Surrogate-model predictions

compound; functional; work of separation [J/m²]
cubic HoTl(110)/cubic Co2MnGa(100); surrogate r²SCAN+rVV10; 3.17